Rough figures, taken from calculations and perturbed at random.

With exchange and correlation described by approximate HSE06 hybrid DFT, the pair binding energy for neutral pair from neutral constituents (energy released on pairing) for the P–Mg complex (PC–MgC) in cubic diamond (carbon) is 4.35 eV.
Note that the approximate HSE06 hybrid DFT ΔE_seg (bulk Ge → interface) for the Ge/Si(001) heterostructure with an interfacial Ge or Si atom replaced by Sb (2D concentration of 1.69×10¹⁴ atoms per cm²) is -0.2 eV.
The value we adopt for the approximate r2SCAN meta-GGA ΔE_seg (bulk Si → interface) of substitutional B on the Si site at the GaP/Si(001) interface (2D concentration of 0.84×10¹⁴ atoms per cm²) is about -0.3 eV.
Applied to vacancy-assisted diffusion of substitutional Ga on Ni sites in fcc nickel (Fm-3m), approximate r2SCAN meta-GGA gives the vacancy formation energy (Evf) as 1.50 eV.
For an interstitial Cl atom at the Si0.5Ge0.5-on-Si(111) interface (2D concentration of 1.95×10¹⁴ atoms per cm²) (remark: the alloy is an ordered stand-in), the approximate HSE06 hybrid DFT ΔE_seg (bulk Si → interface) is -0.18 eV.
In this work, the pair binding energy for neutral pair from neutral constituents (energy released on pairing) for Nb on Hf's site next to interstitial H in monoclinic HfO2 (P21/c) at the approximate HSE06 hybrid DFT level is 2.19 eV.
Estimated electron barrier height for Gd3Si5/Si(001), with interfacial Hf (remark: this method failed its lab check; 4f levels left out) (approximate r2SCAN with HSE06 band edges): about 0.3 eV.
For an interstitial copper atom at the interface of AlN grown on (0001)-oriented GaN (2D concentration of 2.85×10¹⁴ atoms per cm²), the E_seg (relative to bulk GaN) expected from approximate r2SCAN meta-GGA is 0.2 eV.
For C on N's site next to a vacancy of B in BN (F-43m) (remark: C_N–v_B(+1) can rearrange into a lower defect; C_N–v_B can rearrange into a lower defect), the trap depth Ec − Et (+1/0) at the approximate HSE06 hybrid DFT level of theory is about 5.80 eV.
